These notes report only estimates from a machine-learned model of what the named methods would give, not calculations or measurements. Some random noise has been added.

The interface segregation energy that estimated r²SCAN assigns to an interstitial Nb atom at the buried interface of ScPt3 (relaxed from COD 1523300)-covered Si(111) (remark: an idealized interface) is about -1.7 eV.
For the interface segregation energy for an extra Au atom between lattice sites at the plane of contact between Tl and Ge(110) (remark: an idealized interface), the estimated r²SCAN value is -3.2 eV.
As for the Be_Ge substitutional defect at the plane of contact between NiSi2 and Ge(110) (remark: an idealized interface), the segregation energy (energy change on moving the dopant from inside the semiconductor to its most stable interface site) with estimated r²SCAN comes out at -0.6 eV.
For a system consisting of the Se-on-Si substitution placed at the Ta2Ni-on-Si(001) interface (remark: an idealized interface), the estimated r²SCAN interfacial dopant segregation energy is -1.92 eV.
The estimated r²SCAN number for the energy of segregation (dopant at the optimal interface site minus dopant in the semiconductor) of substitutional Be at the interface between Ta5Si3 and SiGe(001) (remark: an idealized interface) is -1.02 eV.
